{"compound": "orthorhombic potassium sulfide (K2S)", "space_group": "Amm2", "method": "ML-DFT-HSE06", "predicted E_g [eV]": 3.27}
{"compound": "monoclinic CuMg2PSe2", "space_group": "P2_1", "method": "ML-DD-r2SCANH with spin-orbit coupling", "predicted E_g [eV]": 2.13}
{"compound": "orthorhombic BP3Y4", "space_group": "Cmmm", "method": "ML-DFT-HSE06", "predicted E_g [eV]": 0.00}
{"compound": "monoclinic CaF5NOZn", "space_group": "Cc", "method": "ML-DFT-HSE06", "predicted E_g [eV]": 4.26}